These calculated values have been blurred a little, so none is exact

When C on O's site next to Mg on Zr's site in monoclinic ZrO2 is calculated with approximate HSE06, the ε(0/-2) above the valence band maximum is 3.55 eV.

We ran approximate HSE06 on Au on the Si sublattice paired with S occupying one Si site at nearest-neighbour distance in silicon and found that its complex binding energy for total charge 0 is 2.15 eV.

When a complex of a F atom occupying a C site and Si in place of one C atom in 4H-SiC is calculated with approximate HSE06, the transition level below conduction band (+1/0) is 0.52 eV.

When mobile interstitial Zr carrying total charge 0 in C (diamond-cubic) is calculated with approximate r2SCAN (remark: r2SCAN's barrier changed by +0.37 eV from the smaller supercell to the larger, so it may not be converged in the cell's size), the migration barrier (in all three dimensions) is 3.38 eV.

We ran approximate HSE06 on La on Ca's site next to O on F's site in fluorite CaF2 and found that its binding energy in the neutral charge state is 6.14 eV.

We ran approximate HSE06 on an empty B lattice site as a nearest neighbour of a vacant N site in h-BN (remark: the host may rearrange around v_B–v_N(+1); v_B can rearrange into a lower defect) and found that its binding energy (positive if they attract) (v_B(0) + v_N(+1) → v_B–v_N(+1)) is 3.53 eV.

When Ca interstitial in the +2 charge state in WSe2 [P63/mmc] (bulk 2H) is calculated with approximate r2SCAN (remark: r2SCAN's barrier changed by -0.26 eV from the smaller supercell to the larger, so it may not be converged in the cell's size), the energy barrier for diffusion (excluding formation) (within the (0 0 1) plane) is 1.56 eV.

We ran approximate HSE06 on one Sr atom in place of a host Hf atom next to Al substituting for Zr in Hf0.5Zr0.5O2 in hafnia's polar orthorhombic form, with Hf and Zr in alternate (001) planes (remark: the host may rearrange around Al_Zr–Sr_Hf(0)) and found that its binding energy (positive if they attract) (Al_Zr(0) + Sr_Hf(0) → Al_Zr–Sr_Hf(0)) is 1.2 eV.

When the Ge_Ni–V_Ni complex in NiSi (orthorhombic) is calculated with approximate r2SCAN, the migration enthalpy (along [0 1 0]) is 1.76 eV.

When a nearest-neighbor pair of an extra, interstitial F atom and Lu at a Hf site in monoclinic HfO2 [P21/c] is calculated with approximate HSE06 (remark: Lu_Hf–F_i(0) can rearrange into a lower defect; the host may rearrange around Lu_Hf–F_i(0); Lu_Hf–F_i can rearrange into a lower defect; the host may rearrange around F_i(0); F_i can rearrange into a lower defect), the charge-neutral pair binding energy is 0.22 eV.

When the nearest-neighbour configuration of a single O vacancy and La occupying one Hf site in HfSiO4 [I41/amd] is calculated with approximate HSE06, the neutral binding energy is 3.88 eV.

When O on P's site next to Zn on In's site in cubic InP [F-43m] is calculated with approximate HSE06, the charge-neutral pair binding energy is 2.07 eV.

When the nearest-neighbour configuration of a single La vacancy and the Ca_La substitutional defect in rhombohedral perovskite LaAlO3 is calculated with approximate HSE06 (remark: the host may rearrange around Ca_La–v_La(0)), the binding energy, neutral complex from neutral partners is 1.23 eV.

We ran approximate r2SCAN on interstitial Na [+1] in wurtzite ZnO and found that its long-range migration barrier (within the (0 0 1) plane) is 1.04 eV.

When zinc substituting for gallium beside a magnesium atom occupying a gallium site in zinc-blende GaP [F-43m] is calculated with approximate HSE06, the complex binding energy with E_F at mid-gap is -0.61 eV.

We ran approximate HSE06 on Mg at a site normally held by Ga immediately neighbouring the Mg_Ga substitutional defect in beta-Ga2O3 [C2/m] and found that its pair binding energy for a Fermi level at the host's own trapped hole's level is 0.36 eV.

When a Zn atom occupying a Ga site paired with a missing In atom in InGaZnO4 [P2/m] (an ordered alloy) is calculated with approximate HSE06 (remark: Zn_Ga–v_In(+1) can rearrange into a lower defect; the host may rearrange around Zn_Ga–v_In(+1); a lower state of Zn_Ga–v_In(+1) may be missing; Zn_Ga–v_In(0) can rearrange into a lower defect; the host may rearrange around Zn_Ga–v_In(0); Zn_Ga–v_In can rearrange into a lower defect), the +1/0 level relative to the VBM is -0.21 eV.

When interstitial H atoms in hcp Ti is calculated with approximate r2SCAN, the migration barrier (in all three dimensions) is 0.63 eV.

We ran approximate HSE06 on F at an interstitial site immediately neighbouring the S-on-O substitution in α-quartz SiO2 and found that its energy of the 0/-1 transition above the valence band top is 3.64 eV.

When a nearest-neighbor pair of a vacancy on the Al site and substitutional Ga on the Al sublattice in α-Al2O3 [R-3c] is calculated with approximate HSE06 (remark: Ga_Al–v_Al can rearrange into a lower defect; v_Al can rearrange into a lower defect), the binding energy of the complex formed via Ga_Al(0) + v_Al(0) → Ga_Al–v_Al(0) is 0.13 eV.

We ran approximate HSE06 on the nearest-neighbour pair of B occupying one Mg site and H at an interstitial site in MgO [Fm-3m] (remark: some electrons of B_Mg(-2) may be the host's own) and found that its binding energy with the Fermi level at the conduction band's bottom is 2.75 eV.

When the -1 state of F on interstitial sites in cuprite Cu2O is calculated with approximate r2SCAN (remark: The lowest form's or the saddle's largest moves, in the smaller cell and then in HSE06, add up to over 0.8 Å, so HSE06's value is less sure), the migration barrier (in all three dimensions) is 0.29 eV.

When Zr on the Y site beside F on the O site in cubic Y2O3 [Ia-3] is calculated with approximate HSE06, the binding energy (positive if they attract) (F_O(-1) + Zr_Y(0) → F_O–Zr_Y(-1)) is 0.38 eV.

We ran approximate HSE06 on the nearest-neighbour configuration of the As vacancy and substitutional S on the As site in zinc-blende GaAs [F-43m] (remark: S_As–v_As can rearrange into a lower defect; v_As can rearrange into a lower defect) and found that its binding energy of the complex formed via S_As(+1) + v_As(+1) → S_As–v_As(+2) is -0.42 eV.

We ran approximate r2SCAN on Cu migration by the interstitial mechanism in TiO2 [P42/mnm] (rutile, charge +2, unpaired electrons: 1) and found that its migration energy (along [0 0 1]) is 0.6 eV.

When mobile interstitial Hf carrying total charge 0 in SiGe (ordered zinc-blende, unpaired electrons: 2) is calculated with approximate r2SCAN (remark: If the spin changes on the way, to 0 unpaired electrons, the barrier in HSE06 could be as low as 1.75 eV), the hopping barrier for long-range diffusion (in all three dimensions) is 2.3 eV.

We ran approximate HSE06 on chlorine substituting for sulfur paired with a V_S vacancy in bulk 2H-MoS2 and found that its equilibrium binding energy at the conduction band's bottom is 0.49 eV.

When a nearest-neighbor pair of a Mg atom occupying a Si site and C in place of one N atom in beta-Si3N4 [P63/m] is calculated with approximate HSE06 (remark: C_N–Mg_Si(+3) can rearrange into a lower defect; C_N–Mg_Si can rearrange into a lower defect), the E(+3/+2) − E_VBM is -0.18 eV.

We ran approximate HSE06 on substitutional Sn on the Zn sublattice diffusing with a Zn vacancy with charge 0 in ZnS (zinc-blende) and found that its migration barrier (in all three dimensions) is 1.58 eV.

We ran approximate HSE06 on C occupying one O site as a nearest neighbour of the H_i defect in cubic In2O3 and found that its +1/-1 thermodynamic level (from VBM) is 2.21 eV.

We ran approximate HSE06 on a N_O substitution in zircon, ZrSiO4 (remark: N_O(+5) can rearrange into a lower defect; N_O(+5) may not be converged; the host may rearrange around N_O(+4); the host may rearrange around N_O(+5)) and found that its transition level for +5/+4 relative to the VBM is 0.76 eV.

When Sc occupying one Ga site directly beside Al on the Ga sublattice in wurtzite GaN is calculated with approximate HSE06, the binding energy, neutral complex from neutral partners is -0.3 eV.